formula  symmetry  functional  result
Ta6MnSn2  P-62m  ML-r2SCAN  ω_p 2.9 eV
Y2OBr3  C2/m  ML-r2SCAN+rVV10  conduction-band effective mass 2.5 mₑ